Estimates, from a fitted model

# ML-estimated thermal conductivity [W/m·K]; ML-estimated bulk modulus B [GPa]; ML-estimated shear modulus [GPa]; ML-estimated volume per atom [Å³]; ML-estimated elastic modulus E [GPa]
Al0.1Ga1.9S3 is 2.2, 47.6, 25.2, 21.5, 65
Er2HfO5 is 4.5, 151, 73, 13.92, 193
YFe4Ge12 is 4.6, 115, 68, 15.90, 170
ScBS3 (R-3c, #167) is 6.2, 70, 33.4, 18.68, 87
Rb2Se0.3S0.7 is 1.4, 17.7, 7.5, 39.6, 20.0
K2Eu3Cd8In2P10 is 1.8, 49.2, 28.0, 24.4, 69
Nd2TiMgO6 is 3.1, 152, 88, 11.93, 224
Ag0.38Cd0.62 (P63/mmc, #194) is 90, 72, 22.6, 19.27, 65